# Values estimated by a neural network for possibly hypothetical materials (not calculations)

When an anti-K2NiF4-type Ca$_{4}$P$_{2}$O(103) slab is calculated with ML-r2SCAN+rVV10, the E$_{vac}$ − E$_{VBM}$ is 2.30 eV.